Properties predicted by machine learning for real and hypothetical materials:

According to ML-r2SCAN+rVV10, amorphous Si64Al32Ca4 oxynitride with 34% N (remark: a learned potential made the glass) has a dens. of 2.8 g/cm^3.
According to ML-r2SCAN+rVV10, amorphous Sb63Sr21In16 oxide (remark: a learned potential made the glass) has a dens. of 5.7 g/cm^3.
At the ML-r2SCAN+rVV10 level, amorphous 44.4In2O3-38.7HfO2-16.9Nb2O5 (mol%) (remark: a learned potential made the glass) shows a dens. of 7.0 g/cm^3.
According to ML-r2SCAN+rVV10, amorphous Ge33Hf67 (remark: a learned potential made the glass) has a dens. of 12.2 g/cm^3.
At the ML-r2SCAN+rVV10 level, amorphous Ti0.79W0.21O1.037N0.782 (remark: a learned potential made the glass) shows a dens. of 5.2 g/cm^3.
At the ML-r2SCAN+rVV10 level, amorphous 53.8La2O3-33.8SiO2-12.3TiO2 (mol%) (remark: a learned potential made the glass) shows a dens. of 5.5 g/cm^3.
According to ML-r2SCAN+rVV10, amorphous Ge11P8Se43S38 (remark: a learned potential made the glass) has a dens. of 3.2 g/cm^3.
At the ML-r2SCAN+rVV10 level, amorphous Ga18Si4Te78 (remark: a learned potential made the glass) shows a dens. of 5.4 g/cm^3.
According to ML-r2SCAN+rVV10, amorphous As44Al25Se31 (remark: a learned potential made the glass) has a dens. of 4.2 g/cm^3.
At the ML-r2SCAN+rVV10 level, amorphous Si58Ca26Fe16 oxynitride with 29% N (remark: a learned potential made the glass) shows a dens. of 3.1 g/cm^3.
According to ML-r²SCAN, amorphous Co75B16Ta9 (remark: a learned potential made the glass) has a dens. of 9.8 g/cm^3.
According to ML-r2SCAN+rVV10, amorphous In0.79Ba0.11B0.06Hf0.04O0.133N0.888 (remark: a learned potential made the glass) has a dens. of 6.6 g/cm^3.
At the ML-r2SCAN+rVV10 level, amorphous Ge37Si20Sb13S30 (remark: a learned potential made the glass) shows a dens. of 3.8 g/cm^3.
According to ML-r2SCAN+rVV10, amorphous Co58Ti23Si9Al10 oxide (remark: a learned potential made the glass) has a dens. of 4.4 g/cm^3.
At the ML-r2SCAN+rVV10 level, amorphous Ta65Se18Ti12S5 (remark: a learned potential made the glass) shows a dens. of 12.8 g/cm^3.
According to ML-r2SCAN+rVV10, amorphous B26Sn12Si46Se16 (remark: a learned potential made the glass) has a dens. of 4.1 g/cm^3.
According to ML-r2SCAN+rVV10, amorphous Y0.55Sc0.45O0.644N0.571 (remark: a learned potential made the glass) has a dens. of 4.5 g/cm^3.
At the ML-r²SCAN level, amorphous Fe63P28Si9 (remark: a learned potential made the glass) shows a dens. of 6.5 g/cm^3.
According to ML-r2SCAN+rVV10, amorphous 39.9In2O3-51.7SnO2-8.4SiO2 (mol%) (remark: a learned potential made the glass) has a dens. of 6.5 g/cm^3.
At the ML-r2SCAN+rVV10 level, amorphous In0.65Lu0.26B0.09O0.766N0.49 (remark: a learned potential made the glass) shows a dens. of 7.4 g/cm^3.
At the ML-r2SCAN+rVV10 level, amorphous Hf0.46Mg0.36P0.18O0.37N0.906 (remark: a learned potential made the glass) shows a dens. of 6.8 g/cm^3.
According to ML-r2SCAN+rVV10, amorphous Sb9Te86Se5 (remark: a learned potential made the glass) has a dens. of 5.8 g/cm^3.
At the ML-r²SCAN level, amorphous Fe69P22Ta9 (remark: a learned potential made the glass) shows a dens. of 8.3 g/cm^3.
According to ML-r2SCAN+rVV10, amorphous Se60Si28In12 oxide (remark: a learned potential made the glass) has a dens. of 3.9 g/cm^3.
According to ML-r²SCAN, amorphous Ga60Zr25B15 (remark: a learned potential made the glass) has a dens. of 6.5 g/cm^3.
According to ML-r2SCAN+rVV10, amorphous Mg18Te47S35 (remark: a learned potential made the glass) has a dens. of 4.4 g/cm^3.
At the ML-r2SCAN+rVV10 level, amorphous 60.2ZnO-26.9SiO2-7.5In2O3-5.4TiO2 (mol%) (remark: a learned potential made the glass) shows a dens. of 4.8 g/cm^3.
At the ML-r2SCAN+rVV10 level, amorphous 66.7WO3-33.3Ta2O5 (mol%) (remark: a learned potential made the glass) shows a dens. of 6.2 g/cm^3.
At the ML-r2SCAN+rVV10 level, amorphous 63ZnO-19.2Nb2O5-17.8Al2O3 (mol%) (remark: a learned potential made the glass) shows a dens. of 4.7 g/cm^3.
At the ML-r2SCAN+rVV10 level, amorphous Ge39Ga20S41 (remark: a learned potential made the glass) shows a dens. of 4.0 g/cm^3.
According to ML-r2SCAN+rVV10, amorphous 60.4Ta2O5-19.8Bi2O3-19.8SiO2 (mol%) (remark: a learned potential made the glass) has a dens. of 7.3 g/cm^3.
At the ML-r2SCAN+rVV10 level, amorphous 32.5In2O3-50.3ZnO-13.2SnO2-4SiO2 (mol%) (remark: a learned potential made the glass) shows a dens. of 6.3 g/cm^3.